Properties predicted by machine learning for known or invented materials (not simulated directly).

Formula, Space group, System, Functional, Remark, Result
monolayer TiS3 on TaS2, -, -, ML-r2SCAN+rVV10, -, unrelaxed work of adhesion 0.30 J/m2
"TiN(100) (Fm3̄m)/Sr₄P₂O(001) (I4/mmm) interface, lattice match 2", -, -, ML-r2SCAN+rVV10 with HSE06 band edges, this method failed a lab check, Schottky barrier Φn 0.30 eV
Si₂Sn₇Ge₇Se₁₅, R3m, -, ML-r2SCAN meta-GGA, -, predicted bandgap 0.38 eV
Cu₂BeGeO₄ (110), I4̄2m, -, ML-r2SCAN+rVV10, -, valence band maximum below the vacuum level 5.27 eV
NaSCN·2H₂O, C2/c, -, ML-r2SCAN+rVV10, -, mh 4.9 m₀
"Ta₂O₅-Al₂O₃-TiO₂ glass (28.7 mol% Ta₂O₅ and 26.4 mol% Al₂O₃, balance TiO₂)", -, -, ML-r2SCAN meta-GGA, a learned potential made the glass, zero-frequency dielectric constant 16.5
Sn2F3, R3c, -, ML-r2SCAN+rVV10, -, shear modulus of elasticity 8.1 GPa
"SiO₂/HfO₂ (amorphous, oxide dipole layer with Ag/Be = 75/25)", -, -, ML-r2SCAN meta-GGA, a learned potential made the glass; this method failed a lab check; the HfO2 is largely crystalline, ΔVT -0.816 V
Pt₄Zn₃Si (114), I4/mmm, -, an ML model of the study of adsorption in HSE06+D4 (starting from r2SCAN's structures), -, energy change on sulfur adsorption using the HSE06 hybrid functional with Grimme's D4 dispersion -1.30 eV
trizirconium tetranitride, I4̄3d, point defect Nb_Zr, ML-r2SCAN with HSE06 band edges, further charges may be stable, trap level Et − Ev (+/0) 1.58 eV
Y-terminated YB₂(0001)/Co(0001) interface, -, -, ML-r2SCAN+rVV10, this method failed a lab check, ideal work of separation 3.56 J/m2
silver(I) metaphosphate, P4₂/mnm, -, ML-r2SCAN+rVV10, -, shear modulus of elasticity 15.3 GPa